Machine-learning estimates, not calculations

At the ML-predicted r2SCAN+rVV10 level, cubic HoRh(111) deposited on hexagonal Ti₃SiC₂(0001) shows a work of separation per unit area of 4.2 J m⁻².
At the ML-predicted r2SCAN+rVV10 level, hexagonal Ru₂B₃(101̄0) deposited on hexagonal Ti₂GaN(101̄0) shows a work of separation per unit area of 3 J m⁻².
At the ML-predicted r2SCAN+rVV10 level, cubic Ac(100) deposited on cubic BaZrO₃(100) (remark: this method failed a lab check: work of separation) shows a work of separation per unit area of 2 J m⁻².
At the ML-predicted r2SCAN+rVV10 level, the interface between Pt(111) and LiF(110) (remark: this method failed a lab check: a work of adhesion's change between two substrates) shows an interface separation energy of 0.6 J m⁻².
At the ML-predicted r2SCAN+rVV10 level, I4/mmm In(101) on F-43m BeS(111)A (remark: this method failed a lab check: work of separation) shows a work of separation per unit area of 0.7 J m⁻².
According to ML-predicted r2SCAN+rVV10, P63/mmc Zr(0001) on R-3 YI3(0001) (remark: this method failed a lab check: work of separation) has a work of separation per unit area of 0.6 J m⁻².
According to ML-predicted r2SCAN+rVV10, orthorhombic ZrO₂(110) deposited on TiO₂(101) (I4₁/amd) has a work of separation per unit area of 1.9 J m⁻².
At the ML-predicted r2SCAN+rVV10 level, cubic TmMg(100) deposited on orthorhombic Pd₃B(001) shows a work of separation per unit area of 3.7 J m⁻².
At the ML-predicted r2SCAN+rVV10 level, hexagonal VB₂(101̄1) deposited on cubic ScSe(100) shows a work of separation per unit area of 1.9 J m⁻².
At the ML-predicted r2SCAN+rVV10 level, orthorhombic FeAl₆(100) deposited on cubic CdSe(110) (remark: this method failed a lab check: work of separation) shows a work of separation per unit area of 1.1 J m⁻².
At the ML-predicted r2SCAN+rVV10 level, orthorhombic CaSnO₃(100) deposited on monoclinic ZrSe₃(001) shows a work of separation per unit area of 0.4 J m⁻².
According to ML-predicted r2SCAN+rVV10, cubic BeSe(110) deposited on cubic KHgF₃(110) has a work of separation per unit area of 2 J m⁻².
At the ML-predicted r2SCAN+rVV10 level, cubic Rh(100) deposited on monoclinic In₆S₇(001) (remark: this method failed a lab check: work of separation) shows a work of separation per unit area of 2.4 J m⁻².
At the ML-predicted r2SCAN+rVV10 level, monoclinic TaSb₂(101̄) deposited on cubic Rh(100) shows a work of separation per unit area of 3 J m⁻².
At the ML-predicted r2SCAN+rVV10 level, hexagonal Ti₃Al(0001) deposited on SiO₂(001) (P4₁2₁2) (remark: this method failed a lab check: work of separation) shows a work of separation per unit area of 2.7 J m⁻².
At the ML-predicted r2SCAN+rVV10 level, trigonal SnSe₂(0001) deposited on rhombohedral ZnSnO₃(112̄0) shows a work of separation per unit area of 0.3 J m⁻².